Crystal & Method & Interface energy [J/m²] \\
\hline
film of HfSi2 on Ge(111) & ML-r2SCAN & 0.72 \\
film of TaGe2 on InAs(001) & ML-r2SCAN & 1.17 \\